Estimates, from a fitted model

ML-estimated band gap [electron volts]:
Ce0.75Gd2.25Ag0.81SnS7: 1.68
Bi₂Se₄Sr: 0.60
V₀.₉₂Ti₀.₀₈O₂: 0.86
CdGe0.6Si0.4As2 (I-42d): 0.98
PbSO: 1.93
Cl₆InNaRb₂: 4.65
AlSe₃: 1.73
CoHO₄P: 4.47